amorphous Fe64B24Si12
functional: ML-r²SCAN
remark: a learned potential made the glass; the modulus is about 15% above a fully relaxed glass's
Young's modulus: 193 GPa

amorphous Si78La22 oxide
functional: ML-r²SCAN
remark: a learned potential made the glass
predicted gap with tail states: 4.52 eV

tetragonal Ni4RhCu4 (I4/mmm)
functional: ML-r²SCAN
plasma frequency: 4.94 eV

trigonal Na2Nb4W2O17 (30-32) (P321)
functional: ML-r²SCAN
ionization energy: 7.43 eV

HfO2 (Pca21), Gd on Hf's site
functional: ML-DD-RSH-CAM
remark: further charges may be stable; 4f levels left out
transition level above valence band (+1/0): 1.13 eV

hexagonal LaP3PdB (10-11) (P6/mmm)
functional: ML-r²SCAN
work function: 4.29 eV

CaPdF6(01-12) (R-3)/Zn2PN3(100) (Cmc2_1) heterointerface
functional: ML-r2SCAN+rVV10 with HSE06 band edges
valence offset (film less substrate): -2.93 eV

Ca0.5Pb0.5HfO3/LaScO3 on LaScO3(001)
functional: an ML model of a dielectric-dependent hybrid with spin–orbit coupling
remark: this method failed a lab check
electron barrier from the first layer into the second: 0.74 eV

crystalline CdTi electrode on amorphous hafnium oxide, with 7 interfacial O atoms per nm²
functional: ML-r²SCAN
remark: a learned potential made the glass; this method failed a lab check
effective work function: 3.87 eV

A15 W, dilute S solute
functional: ML-r²SCAN
heat of solution from its element: 2.31 eV

trigonal Na2AlGaSi6O16 (P3m1)
functional: ML-r²SCAN
remark: without LO-TO splitting
highest zone-center phonon frequency: 1190 cm-1

ScZr electrode on amorphous hafnium silicate
functional: ML-r²SCAN
remark: a learned potential made the glass; this method failed a lab check
effective work function: 3.77 eV